Machine-learning estimates for known or invented materials:

According to ML-r2SCAN, MgRe2 (P6_3/mmc) has a hyperbolic window width of 0.000 eV.

According to ML-r2SCAN, Sr3Mg27Co2Ni13Sn4 (Pm) has a hyperbolic window width of 0.000 eV.

According to ML-r2SCAN+rVV10, Zr5In15Bi6Se4 (C2/c) has a hyperbolic window width of 0.000 eV.

According to ML-r2SCAN, Nb6RhZn (I4/mmm) has a hyperbolic window width of 0.000 eV.